Formula; Space group; Case; Method; Remark; Result
Cu2Zn3; R-3m, rhombohedral; -; ML-PBEsol + spin-orbit coupling; -; electron-phonon resistivity at 300 K 5.6 μΩ cm
Ca3C3Se; Cmmm; C vacancy; ML-r²SCAN with HSE06 band edges; further charges may be stable; donor level (0/+) above Ev 1.04 eV